# Machine-learning estimates for materials that may not exist (not simulated directly)

## glassy Si0.89Ta0.11O2.055
ML-r²SCAN results
remark: a learned potential made the glass
energy of formation: -2.9 eV atom⁻¹

## Li3Tl3MnBr8 (space group R-3m)
ML-HSE results
predicted bandgap: 3.6 eV